Surrogate-model predictions

According to estimated HSE06, the 1NN complex of Al at a site normally held by Ga with the Be interstitial in beta-Ga2O3 (space group C2/m) has a binding energy, neutral complex from neutral partners of 0.02 eV.
At the ML-HSE06 level, a vacancy on the Sn site beside Si on the Sn site in cassiterite (SnO2) shows a binding energy (positive if they attract) (between neutral defects) of 1.09 eV.
At the estimated HSE06 level, a Te atom occupying an O site next to an extra, interstitial O atom in Hf0.5Zr0.5O2 in hafnia's polar orthorhombic form, with Hf and Zr in alternate (001) planes shows a binding energy (positive if they attract) (Te_O(-2) + O_i(-2) → Te_O–O_i(-4)) of 0.57 eV.
According to estimated HSE06, the Ag_Si-P_Si pair in diamond cubic Si (space group Fd-3m) has a binding energy for Ag_Si(-2) + P_Si(+1) → Ag_Si–P_Si(-1) of 1.43 eV.
According to ML-estimated HSE06, the F_O-Ni_Hf complex in polar orthorhombic HfO2 has an equilibrium binding energy at the host's own trapped hole's level of 0.09 eV.
According to surrogate HSE06, Sr on the Cd site beside Na on the Cd site in zinc-blende CdTe has a binding energy (positive if they attract) (between neutral defects) of 0 eV.
According to ML-HSE06, the nearest-neighbour pair of an extra Cl atom between lattice sites and As occupying one N site in h-BN (remark: shallow levels aren't counted) has a thermodynamic charge transition level (+2/+1) from the valence band of 0.04 eV.
At the surrogate HSE06 level, the nearest-neighbour pair of the Si vacancy and substitutional Fe on the Si site in HfSiO4 (space group I41/amd) shows a binding energy (attraction positive) for Fe_Si(-1) + v_Si(-3) → Fe_Si–v_Si(-4) of -0.34 eV.
At the estimated HSE06 level, substitutional Fe on the Sc sublattice paired with an extra, interstitial Sc atom in bixbyite Sc2O3 (remark: shallow levels aren't counted) shows a +2/+1 thermodynamic level (from VBM) of 4.15 eV.
According to ML-predicted r2SCAN, Al migration by the vacancy mechanism in ZrO2 (space group P42/nmc) (tetragonal, on Zr's site, paired with a vacancy of Zr, charge -5) has a migration energy of 2.59 eV.
At the ML-estimated HSE06 level, a nearest-neighbor pair of a beryllium atom occupying a silicon site and boron substituting for silicon in zinc-blende SiGe (space group F-43m) (an ordered alloy) shows a neutral-state association energy of -0.69 eV.
According to ML-predicted r2SCAN, diffusing Co interstitials, q = +1 in SiC (4H) has a migration barrier of 2.21 eV.
According to ML-HSE06, a defect pair of aluminum substituting for gallium and vanadium in an interstitial position in wurtzite gallium nitride (space group P6_3mc, No. 186) (remark: shallow levels aren't counted) has a (+1/+2) double donor level above the valence band of 2.11 eV.
At the surrogate HSE06 level, a complex of substitutional B on the Ge sublattice and Re in place of one Ge atom in diamond-cubic Ge (space group Fd-3m) (remark: shallow levels aren't counted) shows a ε(+2/+1) above the valence band maximum of 0.31 eV.
At the surrogate HSE06 level, Al on the C site paired with an extra, interstitial N atom in C (space group Fd-3m) shows a binding energy (positive if they attract) (between neutral defects) of 3 eV.
According to ML-estimated HSE06, substitutional Ga on the As site as a nearest neighbour of one W atom in place of a host Ga atom in zinc-blende GaAs (remark: shallow levels aren't counted) has a transition level below conduction band (0/-1) of 0.42 eV.
According to estimated r2SCAN, mobile interstitial Sb in charge state +1 in SiO2 (α-quartz) has a migration barrier of 0.6 eV.
At the ML-HSE06 level, S at a site normally held by O adjacent to one F atom in an interstitial position in cuprite Cu2O shows an association energy for S_O(0) + F_i(+1) → S_O–F_i(+1) of 1.08 eV.
At the estimated HSE06 level, In on Si's site next to Ta on Si's site in orthorhombic Si2N2O shows a binding energy when E_F lies at the conduction band's bottom of -0.35 eV.
According to ML-HSE06, Ru on interstitial sites [0] in ZnO (space group P63mc) (wurtzite) has a migration barrier of 1.19 eV.
At the surrogate HSE06 level, the Mg_Ga-Ni_i complex in zinc-blende GaP shows a binding energy (positive if they attract) (Mg_Ga(-1) + Ni_i(+2) → Mg_Ga–Ni_i(+1)) of 1.04 eV.
At the surrogate HSE06 level, an Y atom occupying a Be site beside Sr replacing a Be atom in α-BeO shows a reaction energy gain for Sr_Be(0) + Y_Be(+1) → Sr_Be–Y_Be(+1) of 0.28 eV.
According to ML-HSE06, magnesium substituting for tungsten paired with a tantalum atom occupying a tungsten site in 2H-WSe2 (space group P63/mmc) (remark: shallow levels aren't counted) has a distance of the -1/-2 level below the conduction band of 0.55 eV.
At the surrogate r2SCAN level, C_i in charge state +4 in Al2O3 (space group C2/m) (θ-phase) shows a migration barrier of 1.71 eV.
At the ML-estimated HSE06 level, Cd at a site normally held by Ga and a single Ge atom replacing In on neighbouring sites in InGaZnO4 (space group P2/m) (an ordered alloy) (remark: shallow levels aren't counted) shows a +1/0 level below the conduction band minimum of 2.57 eV.
According to estimated HSE06, a Cl atom occupying a S site paired with a Mg_Mo substitution in bulk 2H-MoS2 (remark: shallow levels aren't counted) has a thermodynamic 0/-1 level above the valence band of 0.2 eV.
According to ML-predicted HSE06, the 1NN complex of substitutional Sr on the Sn site with Be substituting for Sn in alpha-SnO has a pair binding energy at total charge -2 of 0.33 eV.
At the ML-predicted HSE06 level, the Nb_Al-V_Al pair in wurtzite AlN shows a reaction energy gain for Nb_Al(0) + v_Al(-3) → Nb_Al–v_Al(-3) of 0.73 eV.
At the ML-r2SCAN level, Mo atom at an interstitial site [+2] in bulk 2H-WS2 shows a migration barrier of 1.16 eV.
At the ML-predicted HSE06 level, a Co_i interstitial beside P substituting for In in zinc-blende InP shows a binding energy, neutral complex from neutral partners of 0.8 eV.
According to estimated r2SCAN, interstitial Sn diffusion in TiO2 (space group P42/mnm) (rutile, charge 0) has a migration barrier of 1.27 eV.
According to ML-estimated HSE06, mobile interstitial Cr with charge +3 in rhombohedral LaAlO3 has a kinetic barrier to long-range diffusion of 2.2 eV.